Values estimated by a neural network for materials that may not exist

ML-r2SCAN+rVV10 run on rhombohedral Ba3Nb2O8(01-12)/cubic ZnSe2(100) interface finished: interface dipole = -1.34 eV
ML-r2SCAN+rVV10 run on cubic CaO(100)/rhombohedral Sr2NBr(10-14) interface finished: interface dipole = -0.58 eV
ML-r2SCAN+rVV10 run on cubic InP(110)/hexagonal MoSe2(0001) interface, fit 2 finished: interface dipole = 0.06 eV
ML-r2SCAN+rVV10 run on rhombohedral RbYS2(11-20)/cubic MgTe2(100) interface finished: interface dipole = -1.23 eV
ML-r2SCAN+rVV10 run on GaSe(0001) (P6_3/mmc)/monoclinic Ag2SiS3(001) interface finished: interface dipole = -0.44 eV
ML-r2SCAN+rVV10 run on P-3m1 NiTe2(0001) on P63/mmc WSe2(0001) finished: interface dipole = 0.13 eV
ML-r2SCAN+rVV10 run on cubic ScAl3(110)/rhombohedral NaYS2(0001) interface finished: interface dipole = 2.57 eV
ML-r2SCAN+rVV10 run on Pm-3m NiAl(110) on I-4 ZnAl2Se4(100) finished: interface dipole = -0.79 eV
ML-r2SCAN+rVV10 run on rhombohedral Ti8C5(0001)/defect chalcopyrite ZnIn2Se4(100) interface finished: interface dipole = -0.63 eV
ML-r2SCAN+rVV10 run on orthorhombic Bi2GeO5(100)/orthorhombic MoO3(100) interface finished: interface dipole = 0.00 eV
ML-r2SCAN+rVV10 run on monazite NdPO4(001)/tetragonal LuVO4(100) interface finished: interface dipole = -0.17 eV
ML-r2SCAN+rVV10 run on cubic BP(110)/α-Li3N(10-10) interface finished: interface dipole = 2.40 eV
ML-r2SCAN+rVV10 run on Fm-3m NaF(100) on I-4 ZnGa2Se4(001) finished: interface dipole = -2.36 eV
ML-r2SCAN+rVV10 run on δ-NbN(100)/CuZrS2(101) (I-42d) interface finished: interface dipole = -1.21 eV
ML-r2SCAN+rVV10 run on tetragonal MgF2(100)/orthorhombic RuP2(010) interface finished: interface dipole = 0.09 eV
ML-r2SCAN+rVV10 run on rhombohedral Ga2O3(01-12)/zircon-type HfSiO4(110) interface, fit 2 finished: interface dipole = -0.89 eV
ML-r2SCAN+rVV10 run on I41/amd Mg2NF(001) on R-3m NaYS2(10-14) finished: interface dipole = -0.65 eV
ML-r2SCAN+rVV10 run on R-3c AlF3(11-20) on Pnma BaCl2(101) finished: interface dipole = 1.82 eV
ML-r2SCAN+rVV10 run on rhombohedral RbHoS2(0001)/tetragonal CdSnAs2(100) interface, fit 2 finished: interface dipole = -2.79 eV
ML-r2SCAN+rVV10 run on hexagonal MoS2(0001)/orthorhombic SrBi2Ta2O9(100) interface, fit 2 finished: interface dipole = -0.27 eV
ML-r2SCAN+rVV10 run on tetragonal LaCuOS(101)/cubic LuNiSb(110) interface finished: interface dipole = -0.75 eV
ML-r2SCAN+rVV10 run on tetragonal GeO2(100)/tetragonal CuGaSe2(110) interface, fit 2 finished: interface dipole = 0.72 eV
ML-r2SCAN+rVV10 run on orthorhombic Ni3B(001)/orthorhombic SrGd2O4(100) interface finished: interface dipole = 2.72 eV
ML-r2SCAN+rVV10 run on orthorhombic K2PtS2(001)/monoclinic Ba2ZnO3(001) interface finished: interface dipole = -1.15 eV